Estimated by a model fitted to DFT

Q: What does surrogate r2SCAN+rVV10 give for YGe(001) grown on WN(0001)?
A: The work of separation is 3.44 J/m².

Q: What does surrogate r2SCAN+rVV10 give for I4/mmm HfH2(101) on Pm-3m YB6(111)?
A: The work of separation is 2.35 J/m².